ML-r2SCAN with HSE06 band edges gives a Zr₅Pb₃/c-BN(001) Schottky junction (remark: this method failed a lab check) an electron barrier of 3.0 eV.